Estimated by a model fitted to DFT

crystal  functional  remark  interfacial work of separation [J m-2]
MoP (0001) on top of ZnSe (110)  ML-estimated r2SCAN+rVV10  this method failed a lab check: work of separation  2.58
TiSi<sub>2</sub> (111) [Fddd] on top of YSi (010)  ML-estimated r2SCAN+rVV10  -  2.16
Pd (001) on an anti-CdI2-structured Nb<sub>2</sub>C (01−11) substrate  ML-estimated r2SCAN+rVV10  this method has passed no lab check, and failed one on pairs that react  4.17
C2/c SrAl4O7(100) on Pnma MgB4(001)  ML-estimated r2SCAN+rVV10  -  1.21